These calculated values have been blurred a little, so none is exact.

The table lists the approximate r2SCAN meta-GGA upper bound on the 3D migration barrier for Cᵢ diffusion in AlN (q = +2) as about 2.2 eV.
The approximate r2SCAN meta-GGA number for the pairing energy (energy cost of separating the pair) for Mg_Sc⁻ + Si_Sc⁺ -> (Mg_Sc–Si_Sc)⁰ of a pair made of magnesium at the scandium position and silicon at the scandium position in C-type Sc₂O₃ is 0.34 eV.
Approximate HSE06 hybrid DFT relative energy E_rel at the antimony site in the 1st atomic plane of GaSb (main interface site taken as zero) for P in place of Sb at the interface of InAs on GaSb(001) (1.33×10¹⁴ per cm²): about -0.02 eV.
Approximate HSE06 (VASP, unrelaxed) puts the segregation energy with respect to a bulk site for Sb_Si at the a-Ni₀.₅₀Si₀.₅₀/Si contact (plane 5, site 3, 4 Si neighbours, sample 4) at -0.6 eV.
System: a pair made of calcium at the gallium position and nitrogen at the oxygen position in beta-Ga₂O₃ (remark: Ca_Ga–N_O(+1) has rearranged away from the named sites; the host may rearrange around Ca_Ga–N_O(+1)); functional: approximate PBE0; metastable trap level E_t − E_v (+/0): about 1.9 eV.
